Surrogate-model predictions

According to estimated r2SCAN, W_i(0) in Y3Al5O12 (Ia-3d) (garnet) has a migration barrier of 1.13 eV.

At the estimated r2SCAN level, substitutional Ge on the Zn sublattice diffusing with a Zn vacancy in the 0 charge state in ZnS (zinc-blende) shows a rate-limiting migration barrier of 1.79 eV.

At the estimated r2SCAN level, diffusing Sb interstitials [+5] in rhombohedral LiTaO3 shows a migration enthalpy of 3.36 eV.

According to surrogate HSE06, interstitial tungsten diffusion in Al2O3 (C2/m) (θ-phase, charge +3) has a migration barrier of 1.84 eV.